Machine-learning estimates, not calculations

- tetragonal Mn2Au (110) on top of cubic SrHg (111): ML-predicted r2SCAN+rVV10 work per unit area to separate the interface into two free surfaces 1.6 J/m²
- P-3c1 Mg4Ta2O9(0001) on Fd-3m C(111): ML-predicted r2SCAN+rVV10 work per unit area to separate the interface into two free surfaces 0.1 J/m²
- tetragonal BaTiO3 (100) on top of tetragonal Sr2TiO4 (001): ML-predicted r2SCAN+rVV10 work per unit area to separate the interface into two free surfaces 3 J/m²
- cubic VFeSb (100) on top of cubic CaS (100): ML-predicted r2SCAN+rVV10 work per unit area to separate the interface into two free surfaces 1.3 J/m²
- tetragonal Hf3Ge2 (110) on top of hexagonal Ho (10-10): ML-predicted r2SCAN+rVV10 work per unit area to separate the interface into two free surfaces 3.3 J/m²
- Pm-3m HfIr3(110) on Pnma FeB(210): ML-predicted r2SCAN+rVV10 work per unit area to separate the interface into two free surfaces 4.6 J/m²
- hexagonal Re (0001) on top of rhombohedral TlErS2 (0001): ML-predicted r2SCAN+rVV10 (remark: this method failed a lab check: work of separation) work per unit area to separate the interface into two free surfaces 0.8 J/m²
- face-centered cubic Ac (110) on top of TiSi2 (010) (Fddd): ML-predicted r2SCAN+rVV10 work per unit area to separate the interface into two free surfaces 2.3 J/m²
- tetragonal MoSi2 (101) on top of cubic SrZrO3 (100): ML-predicted r2SCAN+rVV10 (remark: this method failed a lab check: work of separation) work per unit area to separate the interface into two free surfaces 1.8 J/m²
- P6/mmm NbB2(0001) on I41/amd YSi2(001): ML-predicted r2SCAN+rVV10 work per unit area to separate the interface into two free surfaces 4.4 J/m²
- hexagonal Hf (10-11) on top of D019 Ti3Al (20-21): ML-predicted r2SCAN+rVV10 work per unit area to separate the interface into two free surfaces 4 J/m²
- L12 ThRh3 (111) on top of hexagonal Pd2Ge (11-21): ML-predicted r2SCAN+rVV10 work per unit area to separate the interface into two free surfaces 3.4 J/m²
- face-centered cubic Al (110) on top of hexagonal Nb2GaC (0001): ML-predicted r2SCAN+rVV10 work per unit area to separate the interface into two free surfaces 3.8 J/m²
- cubic VN (100) on top of hexagonal ScB2 (11-20): ML-predicted r2SCAN+rVV10 work per unit area to separate the interface into two free surfaces 2.8 J/m²
- hexagonal NiAs (10-10) on top of cubic PdCu3 (110): ML-predicted r2SCAN+rVV10 work per unit area to separate the interface into two free surfaces 2.6 J/m²
- hexagonal TiB2 (0001) on top of tetragonal Ba2TiSi2O8 (110): ML-predicted r2SCAN+rVV10 (remark: this method failed a lab check: work of separation) work per unit area to separate the interface into two free surfaces 2.6 J/m²